Estimated by a model fitted to DFT

At the ML-HSE06 level, the nearest-neighbour configuration of S substituting for N and one O atom in place of a host N atom in β-Si3N4 shows an energy gain upon O_N(+1) + S_N(+1) → O_N–S_N(+2) of -0.46 eV.
According to surrogate HSE06, the F_O-Ge_Mg complex in MgO in Fm-3m has a binding energy associated with F_O(+1) + Ge_Mg(0) → F_O–Ge_Mg(+1) of 0.5 eV.
At the estimated HSE06 level, Hf on Zr's site next to Se on O's site in Hf0.5Zr0.5O2 in hafnia's polar orthorhombic form, with Hf and Zr in alternate (001) planes shows a fixed-charge binding energy (q = -2) of 0.69 eV.
According to ML-predicted HSE06, the K-on-Hf substitution next to the Al_Hf substitutional defect in baddeleyite-type HfO2 has a E_B (neutral) of 2.33 eV.
According to estimated HSE06, Mo substituting for Ga directly beside the O monovacancy in β-Ga2O3 has a binding energy (positive if they attract) (Fermi level at the host's own trapped hole's level) of -1.85 eV.
According to estimated HSE06, an interstitial Fe atom adjacent to Cl at an interstitial site in zinc-blende InP has a binding energy associated with Cl_i(0) + Fe_i(+1) → Cl_i–Fe_i(+1) of 0.68 eV.
According to surrogate HSE06, Sc substituting for Ga as a nearest neighbour of Hf on the Ga sublattice in wurtzite GaN has a neutral complex dissociation energy of 0.1 eV.
According to ML-HSE06, the first-neighbour pair formed by a single La atom replacing Be and the Zn_Be substitutional defect in wurtzite BeO has an energy lowering upon pairing, La_Be(-1) + Zn_Be(0) → La_Be–Zn_Be(-1) of 1.58 eV.